Compound	Space group	Case	Functional	Remark	Result
monoclinic Ca<sub>7</sub>Zn<sub>3</sub>InAsP<sub>6</sub>Se	C2/m, monoclinic	antisite selenium on the arsenic sublattice (Se<sub>As</sub>)	ML-HSE	further charges may be stable	charge-state transition level (0/+) referenced to the VBM 1.37 eV
Nb<sub>3</sub>Sn deposited on CdS(0001)	-	-	ML-r²SCAN	-	interface energy E<sub>int</sub> 0.03 J/m^2
orthorhombic K<sub>2</sub>MoS<sub>4</sub>	Pnma, orthorhombic	-	ML-HSE	-	estimated band-gap energy 2.22 eV
amorphous S<sub>84</sub>Zr<sub>16</sub>	-	-	ML-r2SCAN with HSE06's shift	a learned potential made the glass; this method failed a lab check	estimated Tauc gap energy E<sub>T</sub> 2.07 eV
tetragonal Nb<sub>3</sub>Cr	I4/mmm, tetragonal	-	ML-r²SCAN	-	electron-phonon resistivity at 300 K 22.6 micro-ohm cm
hexagonal Ca<sub>9</sub>La<sub>5</sub>Mg<sub>10</sub>Ga<sub>2</sub>	P-6m2, hexagonal	-	ML-r²SCAN	-	bulk modulus K 29.8 GPa
Ba3Ga2O6	I4/mmm	Ga on Ba's site	ML-DD-RSH-CAM	further charges may be stable	charge-state transition level (−/0) referenced to the VBM 3.72 eV
tetragonal MnZn<sub>3</sub>(100) surface	I4/mmm, tetragonal	-	ML-r²SCAN	-	surface energy per unit area 1.26 J/m^2
interface of Al<sub>0.5</sub>In<sub>0.5</sub>As with Al<sub>0.25</sub>In<sub>0.75</sub>P, (001) orientation, at the in-plane lattice constant of In<sub>0.4375</sub>Ga<sub>0.5625</sub>Sb	-	-	ML-HSE06+SOC	this method failed a lab check	VBO (In<sub>0.5</sub>Al<sub>0.5</sub>As relative to In<sub>0.75</sub>Al<sub>0.25</sub>P) 0.14 eV
monoclinic Ho<sub>5</sub>AsS<sub>5</sub>	C2/m, monoclinic	-	ML-r²SCAN	4f levels left out	estimated band-gap energy 0.00 eV
tetragonal CuInS<sub>2</sub>(101) on a cubic CdS(110) substrate, lattice match 2	-	-	ML-r2SCAN+rVV10	this method failed a lab check	separation work 0.75 J/m^2
K5Sr3Nb4Sc4O24	C2	-	ML-r²SCAN	-	rigidity modulus 70 GPa
rhombohedral YAl<sub>3</sub>Si<sub>3</sub>(10-11) surface	R-3, rhombohedral	-	ML-r²SCAN	-	E<sub>vac</sub> − E<sub>F</sub> 4.06 eV
hexagonal AlGeBiTeS<sub>6</sub>	P6<sub>3</sub>/mmc, hexagonal	-	ML-r2SCAN+rVV10	-	estimated band-gap energy 0.50 eV
amorphous Sn<sub>38</sub>Se<sub>26</sub>Si<sub>20</sub>Te<sub>16</sub>	-	-	ML-r2SCAN+rVV10	a learned potential made the glass	ΔE<sub>f</sub> -0.10 eV per atom
orthorhombic DyY<sub>6</sub>Ge<sub>6</sub>(001) surface	Immm, orthorhombic	-	ML-r²SCAN	-	surface energy per unit area 1.12 J/m^2
orthorhombic Ba<sub>2</sub>ZnAs<sub>2</sub>(010) surface	Ibam, orthorhombic	-	ML-r²SCAN	-	IP 2.72 eV
monoclinic Ca<sub>2</sub>ZrO<sub>4</sub>	P2<sub>1</sub>/c, monoclinic	neutral vacancy on the zirconium sublattice (V<sub>Zr</sub>), zirconium-rich environment	ML-r²SCAN	-	formation energy 15.36 eV
amorphous Al<sub>2</sub>O<sub>3</sub>-SrO-MgO (molar ratio 49.3:40.3:10.4)	-	-	ML-r2SCAN+rVV10	a learned potential made the glass	ΔE<sub>f</sub> -3.24 eV per atom
amorphous ZrO<sub>2</sub>-Y<sub>2</sub>O<sub>3</sub>-HfO<sub>2</sub> (molar ratio 63.7:25:11.2)	-	-	ML-r2SCAN with HSE06's shift	a learned potential made the glass; this method failed a lab check	estimated Tauc gap energy E<sub>T</sub> 5.23 eV
Ca2NiIr2	Immm	-	ML-r²SCAN	-	bulk modulus K 109 GPa
orthorhombic SrAcScZrO<sub>6</sub>	Pmma, orthorhombic	-	ML-r²SCAN	-	high-frequency dielectric constant 4.42
1L GaTe in contact with Hf(0001)	-	-	ML-r2SCAN+rVV10	-	energy per unit area to separate the interface into unrelaxed slabs 1.83 J/m^2
hexagonal Cu<sub>3</sub>AgTe<sub>10</sub>IrPd<sub>3</sub>	P6<sub>3</sub>/mmc, hexagonal	-	ML-r2SCAN+rVV10	-	E<sub>form</sub> -0.16 eV per atom
K(110) on top of ZrC(001)	-	-	ML-r2SCAN+rVV10	this method failed a lab check	ideal work of separation (W<sub>sep</sub>) 0.60 J/m^2
amorphous Ge82Y18 oxynitride with 29% N	-	-	ML-r²SCAN	a learned potential made the glass	formation energy E<sub>f</sub> -1.87 eV per atom
trigonal ordered K<sub>2</sub>Na<sub>0.5</sub>Li<sub>0.5</sub>MoO<sub>3</sub>F<sub>3</sub>	P3m1, trigonal	-	ML-r2SCAN+rVV10	-	effective mass of electrons 6.2 m₀
tetragonal InTiWN<sub>2</sub>	P4/nmm, tetragonal	-	ML-r²SCAN	-	bulk modulus K 167 GPa
Ca9Zn2CdS12	P21	(001) surface	ML-r2SCAN+rVV10	-	IP 5.48 eV
crystalline Mo<sub>3</sub>Ni/a-ZrO<sub>2</sub> interface	-	-	ML-r²SCAN	a learned potential made the glass	work per unit area to separate the interface without relaxation 2.77 J/m^2
orthorhombic TaMnB	Pmma, orthorhombic	-	ML-r²SCAN	-	bulk modulus K 292 GPa
1L α-In<sub>2</sub>Se<sub>3</sub> (octahedral In down) in contact with Al(111)	-	-	ML-r2SCAN+rVV10	-	energy per unit area to separate the interface into unrelaxed slabs 0.87 J/m^2